Estimates, from a fitted model

# ML-estimated energy of formation [eV/atom]; ML-estimated Debye temperature [K]
Ce3Mo2 -0.04 148
BaAlSiO4F -3.6 496
CaHN -0.9 471
Cd$_4$SrZn$_2$ -0.20 243
YbCl$_{2.7}$Br$_{0.3}$ -2.5 178
Li2MoN4 -0.46 418
OTeZr -2.4 253
Cu3Co 0.07 360